Rough figures, taken from calculations and perturbed at random

β-Si3N4, Si_N substitution paired with Ti substituting for Si by approximate HSE06 → pair binding energy (Si_N(+1) + Ti_Si(0) → Si_N–Ti_Si(+1)) 0.65 eV
4H-SiC (P63mc), S_C substitution next to an O atom at an interstitial site by approximate HSE06 (remark: at or just beyond a band edge in HSE06) → thermodynamic charge transition level (0/-1) from the valence band 3.1 eV
monoclinic HfO2, Si_Hf-Cu_i pair by approximate HSE06 → binding energy associated with Si_Hf(+1) + Cu_i(+2) → Si_Hf–Cu_i(+3) 1.05 eV
monoclinic ZrO2, Ta atom occupying a Zr site beside Ge substituting for Zr by approximate HSE06 → neutral-state association energy 1.04 eV
sphalerite-type CdTe, Na replacing a Cd atom next to a H atom at an interstitial site by approximate HSE06 → complex binding energy with E_F at mid-gap 0.48 eV
zinc-blende ZnTe, diffusing P interstitials carrying total charge +1 by approximate r2SCAN → migration barrier (in all three dimensions) 0.25 eV
wurtzite GaN, In_Ga + V_Ga complex carrying total charge -3 by approximate r2SCAN → migration energy (within the (0 0 1) plane) 2.47 eV
zircon, ZrSiO4, C substituting O and migrating via a O vacancy in the -2 charge state by approximate r2SCAN → migration barrier (in all three dimensions) 4.03 eV
bixbyite Sc2O3, vacancy left by a missing Sc atom with one Zr atom in place of a host Sc atom as its nearest neighbour by approximate HSE06 → pair binding energy for a Fermi level at mid-gap 1.36 eV
cubic BAs, interstitial H beside a missing B atom by approximate HSE06 → transition level above valence band (-1/-2) 1.53 eV
bulk 2H-WS2, Ar_i^0 by approximate r2SCAN (remark: r2SCAN's barrier changed by -0.38 eV from the smaller supercell to the larger, so it may not be converged in the cell's size) → energy barrier for diffusion (excluding formation) (within the (0 0 1) plane) 1.77 eV
cubic GaP, Ga vacancy by approximate HSE06 (remark: v_Ga can rearrange into a lower defect) → -1/-2 charge-state transition energy above the VBM 1.18 eV
sinoite (Si2N2O), N vacancy next to an empty Si lattice site by approximate HSE06 (remark: v_N–v_Si(-1) can rearrange into a lower defect; v_N–v_Si can rearrange into a lower defect; v_N can rearrange into a lower defect; the host may rearrange around v_Si(-2); v_Si can rearrange into a lower defect) → binding energy of the -1 complex 5.47 eV
HfSiO4 (I41/amd), Al_Si-N_O pair by approximate HSE06 (remark: Al_Si–N_O(+6) has rearranged away from the named sites; Al_Si–N_O(+6) may not be converged; Al_Si–N_O(+4) has rearranged away from the named sites) → transition level above valence band (+6/+4) 0.27 eV
YOF (R-3m), interstitial P, q = +5, rhombohedral by approximate r2SCAN (remark: r2SCAN's barrier changed by -0.77 eV from the smaller supercell to the larger, so it may not be converged in the cell's size; In r2SCAN another form that isn't compact lies up to 0.1 eV below the one that the barrier counts from; In r2SCAN the search met a form with two or more host atoms on other elements' sites, 4.0 eV under the path's top; The r2SCAN search in 96 sites also met a path whose top is at only about 1.8 eV; The lowest form's or the saddle's largest moves, in the smaller cell and then in HSE06, add up to over 0.8 Å, so HSE06's value is less sure) → activation energy for migration (within the (0 0 1) plane) 2.5 eV
Co (P63/mmc), Au hopping via vacancies, hcp, on Co's site, paired with a vacancy of Co by approximate r2SCAN → migration barrier (in all three dimensions) 1.19 eV